| Compound | Symmetry | Method | Surface energy per unit area [J/m²] |
|---|---|---|---|
| Sr8Zr7WO24 (001) | P-1 | ML-r2SCAN meta-GGA | 1.25 |